Estimates for ideal, clean interfaces

compound & method & work of separation (WoS) [J/m^2] \\
\hline
cubic Sc$_{3}$InN(111)/hcp Er(10$\bar{1}$1) & estimated r2SCAN+rVV10 & 2.8 \\
R-3m LaSb5O12(10-14) on F-43m TiCoSb(110) & estimated r2SCAN+rVV10 & 2.4 \\